Estimates, from a fitted model

ML-estimated band gap energy [eV]:
CoTa₂O₅.₈₅N₀.₀₉₅I₀.₀₀₅ 3.10
KInHf₂S₆ 2.06
K₃Nb₂AsS₁₀.₄₅Te₀.₅₅ 1.91
RbGaTe₂ 1.70
AgMg₀.₀₂PS₄Zn₀.₉₈ 2.77
InAgGeSe₄ [No. 82] 1.70
Ba₀.₃Mg₁.₇ZnWO₆ [No. 87] 3.67
MgBiSeO 1.08